Estimated by a model fitted to DFT

According to ML-predicted r2SCAN+rVV10, P63/mmc C(0001) on I4/mmm Pa(110) has a work of interfacial separation of 1 J/m².
According to ML-predicted r2SCAN+rVV10, a Ni3Sn4 (20-1) [C2/m]/Ir3Si (110) [I4/mcm] junction has a work of interfacial separation of 3.8 J/m².
At the ML-predicted r2SCAN+rVV10 level, a ScRh3 (110) [Pm-3m]/ScVO4 (101) [I4_1/amd] junction (remark: this method failed a lab check: work of separation) shows a work of interfacial separation of 2 J/m².
At the ML-predicted r2SCAN+rVV10 level, an Y2BiO2 (101) [I4/mmm]/Ga2S3 (010) [Cc] junction (remark: this method failed a lab check: work of separation) shows a work of interfacial separation of 1.2 J/m².
At the ML-predicted r2SCAN+rVV10 level, an Au (100) [Fm-3m]/AlInP2 (001) [P-4m2] [zincblende (100)] junction (remark: this method failed a lab check: work of separation) shows a work of interfacial separation of 1.5 J/m².
At the ML-predicted r2SCAN+rVV10 level, a Ga (111) [Cmce]/Cu2O (110) [Pn-3m] junction (remark: this method failed a lab check: work of separation) shows a work of interfacial separation of 2 J/m².
At the ML-predicted r2SCAN+rVV10 level, the Sr (001)/SrMoO4 (001) interface (remark: this method failed a lab check: a work of adhesion's change between two substrates) shows a work of separation (WoS) of 0.8 J/m².
At the ML-predicted r2SCAN+rVV10 level, a Ti6Ge5 (010) [Ibam]/ZnGeP2 (110) [I-42d] junction (remark: this method failed a lab check: work of separation) shows a work of interfacial separation of 1.8 J/m².